Estimates for ideal, clean interfaces

| crystal | functional | work of separation [J/m²] |
|---|---|---|
| Rb₂TeCl₆(100) [Fm3̄m]/Sr₄As₂O(001) [I4/mmm] | ML-predicted r2SCAN+rVV10 | 0.3 |
| PdHg(110) [P4/mmm]/LuPd(110) [Pm3̄m] | ML-predicted r2SCAN+rVV10 | 2.7 |